Rough figures, taken from calculations and perturbed at random.

Density functional theory with approximate r²SCAN+rVV10 with HSE06 band edges puts the CBM of SnS2 relative to HfNCl for the 2D heterostructure SnS2/HfNCl at about -0.75 eV.
Turning to the germanium–vacancy pair moving on the silicon sublattice in fluorite-type nickel disilicide, the approximate r²SCAN energy of the highest saddle point for an impurity jump amounts to 1.28 eV.
Evaluating the metastable charge-state transition level (-1/0) referenced to the VBM for the nitrogen-aluminum pair (N_O–Al_Ti) in anatase (titanium(IV) oxide) (remark: the host may rearrange around Al_Ti–N_O(0)) with approximate r²SCAN gives 0.8 eV.
The entry for the phosphorus-niobium pair (P_S–Nb_Mo) in 2H-molybdenum(IV) sulfide records the approximate HSE06 complex binding energy for neutral pair from neutral constituents (energy released on pairing) as about 0.3 eV.
At the approximate r²SCAN level, the upper limit of the migration energy for three-dimensional diffusion for the iron–vacancy pair moving on the aluminum sublattice in wurtzite aluminium nitride (q=-3, unpaired electrons: 5) is 2.58 eV.
Note that the approximate r²SCAN complex binding energy for (B_Si-Ni_i)′ formed from B_Si′ + Ni_i^× (energy released on pairing) for the nickel-boron pair (Ni_i–B_Si) in diamond cubic elemental silicon is about 0.3 eV.
Approximate r²SCAN (Ansatz, on a learned potential's structure, mesh ang: 32) | the Mo Σ3(110) twist GB with substitutional O at the open site | segregation energy normalized by the number of defects | about -0.6 eV
